# Output of a DFT surrogate for known or invented materials (not first-principles results)

crystal & symmetry & system & theory & remark & result \\
\hline
ScPt$_6$Zn$_5$ & I4mm, No. 107 & - & ML-r2SCAN & - & estimated energy band gap 0.0 eV \\
melt-quenched amorphous (SiO$_2$)$_{0.947}$(Y$_2$O$_3$)$_{0.053}$ & - & - & ML-r2SCAN & a learned potential made the glass & formation energy E$_f$ -3.0 eV per atom \\
HgZnAsBr & Pmma, No. 51 & neutral vacancy on the Br sublattice, Br-rich & ML-r2SCAN & - & ΔE$_f$ 2.6 eV \\
Y$_2$MnNiGe$_4$ & Amm2, No. 38 & neutral vacancy on the Ge sublattice, Ge-rich & ML-r2SCAN & - & ΔE$_f$ 1.0 eV \\
Cs$_2$IF & P4/nmm, No. 129 & - & ML-r2SCAN+rVV10 & - & conduction-band effective mass 0.4 m_e \\
Cmcm Pd3Te2(021) on P-3m1 MgBr2(0001) & - & - & ML-r2SCAN+rVV10 & this method failed a lab check & work of separation W$_{sep}$ 0.3 J/m2 \\
ZnIn$_2$CuO$_6$ & P1, No. 1 & - & ML-r2SCAN+U & without LO-TO splitting & top zone-centre optical mode 643 cm-1 \\
film of CaSe(100) on CoPt(101) & - & - & ML-r2SCAN+rVV10 & this method failed a lab check & work of separation W$_{sep}$ 1.3 J/m2 \\